Estimated by a model fitted to DFT

HfSiO4 (I41/amd), As at a site normally held by Si paired with the Sc_Hf substitutional defect at nearest-neighbour distance by estimated HSE06 => binding energy (positive if they attract) (Fermi level at mid-gap) 0.47 eV
m-HfO2, As substituting for Hf next to substitutional C on the Hf sublattice by surrogate HSE06 (remark: shallow levels aren't counted) => transition level above valence band (+3/+2) 0.33 eV
wurtzite GaN, Mn on Ga's site next to interstitial O by surrogate HSE06 => equilibrium binding energy at the valence band's top 0.28 eV
α-Al2O3, first-neighbour pair formed by Ca occupying one Al site and substitutional Si on the O site by ML-predicted HSE06 (remark: shallow levels aren't counted) => +1/0 thermodynamic level below the CBM 4.33 eV
zinc-blende GaP, Sb_i [+2] by ML-r2SCAN => migration barrier 1.25 eV
bulk hexagonal BN, Ta substituting for B paired with a V_B vacancy by ML-estimated HSE06 (remark: shallow levels aren't counted) => transition level above valence band (-1/-2) 4.69 eV
β-SiC, indium replacing a carbon atom beside a boron atom occupying a carbon site by estimated HSE06 => binding energy (positive if they attract) (B_C(0) + In_C(+2) → B_C–In_C(+2)) 1.34 eV
A-La2O3, substitutional aluminum on the lanthanum sublattice next to interstitial sodium by ML-estimated HSE06 (remark: shallow levels aren't counted) => 0/-1 level, VBM-referenced 5.05 eV
CdTe, La on interstitial sites [+3], zinc-blende by ML-estimated r2SCAN => hopping barrier for long-range diffusion 1.12 eV
2H-MoS2 (P63/mmc), nearest-neighbour configuration of W on the Mo sublattice and one Fe atom in an interstitial position by estimated HSE06 => binding energy associated with W_Mo(0) + Fe_i(+2) → W_Mo–Fe_i(+2) -0.04 eV
wurtzite AlN, one Ni atom in an interstitial position immediately neighbouring Ni at an interstitial site by surrogate HSE06 => energy gain upon Ni_i(+1) + Ni_i(+2) → Ni_i–Ni_i(+3) -0.99 eV
Y3Al5O12 (Ia-3d), Ge migration by the interstitial mechanism, garnet, charge +2 by estimated r2SCAN => kinetic barrier to long-range diffusion 0.99 eV
sphalerite ZnTe, P on the Te sublattice and a single Ga atom replacing Zn on neighbouring sites by ML-HSE06 => energy gain upon Ga_Zn(+1) + P_Te(-1) → Ga_Zn–P_Te(0) 0.64 eV
wurtzite ZnO, C_O-Cl_O complex by ML-HSE06 => binding energy for all-neutral constituents 1.14 eV
Nb (Im-3m), P migration by the vacancy mechanism, bcc, on Nb's site, paired with a vacancy of Nb by surrogate r2SCAN => rate-limiting migration barrier 1.08 eV
bulk 2H-WSe$_{2}$, diffusion of interstitial vanadium, triply positive by surrogate hybrid DFT (HSE06) => migration barrier 1.43 eV